{"compound": "α-Cu2As2O7", "method": "ML-r²SCAN and HSE06", "linear birefringence": 0.123}
{"compound": "AlSiSe5", "space_group": "Cc", "method": "ML-HSE06", "linear birefringence": 0.450}
{"compound": "Rb4TiO4", "space_group": "C2/m, #12", "method": "ML-HSE06", "linear birefringence": 0.027}
{"compound": "Bi2S2Se", "space_group": "R-3m, #166", "method": "ML-HSE06+D3, of the electrons alone, at long wavelengths", "linear birefringence": 0.794}
{"compound": "Cd13Fe2Ti16O48", "space_group": "P3", "method": "ML-r²SCAN, of the electrons alone, at long wavelengths", "linear birefringence": 0.112}
{"compound": "Ba2PrGaS5", "space_group": "P-1, #2", "method": "ML-HSE06", "linear birefringence": 0.064}
{"compound": "Ba2Sr2As2S", "space_group": "I4/mmm, #139", "method": "ML-HSE06", "linear birefringence": 0.160}
{"compound": "Ba13La2Ti16S48", "space_group": "R3m, #160", "method": "ML-r²SCAN, of the electrons alone, at long wavelengths", "linear birefringence": 0.125}
{"compound": "Rb2GaGdO4", "space_group": "P-3m1, #164", "method": "ML-r2SCAN", "linear birefringence": 0.080}
{"compound": "CsBiMn4Te3", "space_group": "Amm2", "method": "ML-r2SCAN", "linear birefringence": 0.345}
{"compound": "ZnBiAsSe", "space_group": "Pmn21", "method": "ML-HSE06, of the electrons alone, at long wavelengths", "linear birefringence": 0.491}
{"compound": "AgSiNH2S2", "space_group": "Cm", "method": "ML-r2SCAN", "linear birefringence": 0.151}